Surrogate-model predictions

## nickel monosilicide (001)/YAg(100) interface
ML-r²SCAN+rVV10 results
interfacial work of separation: 3.82 J m⁻²

## interface between ruthenium(0001) and potassium bromide (001) (rock salt type)
ML-r²SCAN+rVV10 results
remark: this method failed a lab check: a work of adhesion's change between two substrates
interfacial work of separation: 0.59 J m⁻²